Machine-learning estimates, not calculations

* Bi2OS2(001)/RbBr(100) junction: ML-r2SCAN+rVV10 interface separation energy 0.2 J m-2